La3Sc3Ga4Pd4 (space group P-42m)
functional: ML-DFT-r2SCAN
plasma frequency: 2.4 eV

ordered Mg₀.₅Zn₀.₅S (010) surface (space group #31)
functional: ML-r²SCAN+rVV10
ionization energy: 6.7 eV

ZnCl₂·3H₂O (space group #2)
functional: ML-DFT-r2SCAN
electronic permittivity by r2SCAN: 2.6

Ca₁₀As₂S₇ (space group #36)
functional: ML-DFT-r2SCAN
estimated band gap: 1.3 eV

largely disordered LuPt/a-Al₂O₃ interface
functional: ML-DFT-r2SCAN
remark: a learned potential made the glass; this method failed a lab check
effective work function: 3.6 eV

nickel containing dissolved hafnium at 600 kelvin
functional: ML-DFT-r2SCAN
free energy of segregation to grain boundaries: -0.9 eV

H21C16S3N9 (space group C2/c)
functional: ML-HSE06 with spin-orbit coupling where it matters, averaged at 300 K, over all directions
mean hole mass in HSE06: 7 mₑ

crystalline NiW/a-HfO₂ interface, with 7 interfacial O atoms per nm²
functional: ML-DFT-r2SCAN
remark: a learned potential made the glass; this method failed a lab check
effective work function: 4.8 eV

Zr2V6Sb9 (space group P4/nmm)
functional: ML-DFT-r2SCAN
bulk modulus: 86 GPa

amorphous Ge44As15Se41
functional: ML-r²SCAN with HSE06's shift
remark: a learned potential made the glass; this method failed a lab check
estimated Tauc gap: 0.8 eV

KTlSiSe₃ (112̄) surface (space group #12), from the bulk band edges
functional: ML-DFT-HSE06
ionization energy: 5.2 eV

ZrC(001)/Rh(111) interface
functional: ML-r²SCAN+rVV10
remark: this method failed a lab check
work of separation: 3.6 J/m²

Ni₃W₂O₉ (space group #15)
functional: ML-DFT-HSE06
remark: without LO-TO splitting
top optical phonon: 965 cm-1

Li₆PdPt₂S₉ (space group #14), temperature: 300
functional: ML-r²SCAN+rVV10
mean lattice thermal conductivity with one isotope of each element at 300 K by the Boltzmann equation in r2SCAN: 3.1 W/(m K)

CaCo₂O₄ (001) surface (space group #88)
functional: ML-r²SCAN+U
surface energy: 1.5 J/m2

Ge/Ga₀.₁₈₇₅Al₀.₈₁₂₅As (substrate: InP(001))
functional: ML-HSE06 + SOC
remark: this method failed a lab check
electron barrier from the first layer into the second: 0.4 eV

GaSb₀.₄₃₇₅As₀.₅₆₂₅/Al₀.₉₃₇₅In₀.₀₆₂₅P (substrate: GaAs(001))
functional: ML-HSE06 + SOC
remark: this method failed a lab check
electron barrier from the first layer into the second: -0.4 eV

AuAlTeS (space group #24)
functional: ML-r²SCANh
static permittivity: 10

MoN(0001)/RuAl(110) interface
functional: ML-r²SCAN+rVV10
remark: this method failed a lab check
work of separation: 3.7 J/m²

W₃Tc/a-Al₂O₃ interface, with 2 interfacial O atoms per nm²
functional: ML-DFT-r2SCAN
remark: a learned potential made the glass; this method failed a lab check
effective work function: 4.3 eV

Ba₅RaS₂O₆ (space group #4)
functional: ML-DFT-HSE06
electronic permittivity: 3.8

NiSc3O7 (space group P21)
functional: ML-r²SCAN+U
mean electron mass: 6 m_e

olivine-type Mg₂GeS₄, Ge antisite on the Mg site (GeMg)
functional: ML-r²SCAN with HSE06 band edges
remark: further charges may be stable
transition level above valence band (+1/0): 1.3 eV

RbNbSe3 (space group Cmc21)
functional: ML-r²SCAN+rVV10
mean electron mass: 0.8 m_e

La(0001) (P6₃/mmc) contact to Ca₂GeO₄(100) (Pnma)
functional: ML-r²SCAN+rVV10 with HSE06 band edges
remark: this method failed a lab check
electron barrier: 0.4 eV

SrTi₀.₅Hf₀.₅O₃/PbGe₀.₇₅Hf₀.₂₅O₃ (substrate: Ba₀.₅Sr₀.₅ZrO₃(001))
functional: an ML model of a dielectric-dependent hybrid + SOC
remark: this method failed a lab check
hole barrier from the first layer into the second: -0.8 eV

NaTaO3/BiAl0.25Sc0.75O3 on AgNbO3(001)
functional: an ML model of a dielectric-dependent hybrid + SOC
remark: this method failed a lab check
electron barrier from the first layer into the second: 0.1 eV

VB/ZnSe(001) metal-semiconductor junction
functional: ML-DFT-r2SCAN
interface energy: 2.2 J/m²

ordered Cd₀.₇₅Hg₀.₂₅S (space group #121), Hg antisite on the Cd site (HgCd), in the growth that favours it most
functional: ML-r²SCAN with HSE06 band edges
remark: further charges may be stable
formation energy with Fermi level in mid gap: 0.1 eV

ZnGa₂Se₄ (space group #82), substitutional Mo impurity at the Zn site (MoZn), in the growth that favours it most
functional: ML-r²SCAN with HSE06 band edges
remark: further charges may be stable
formation energy with Fermi level in mid gap: 1.8 eV

Ru₃CuAl₆ (space group #123)
functional: ML-DFT-r2SCAN
estimated band gap: 0.0 eV

Mn₅Cr₂Bi₃F₃₀ (space group #4)
functional: ML-r²SCAN+U and HSE06
static permittivity: 9